Q: What does an ML model of a learned potential give for melt-quenched amorphous Si$_{0.66}$La$_{0.34}$O$_{1.31}$N$_{0.35}$?
A: The density is 4.05 g/cm³.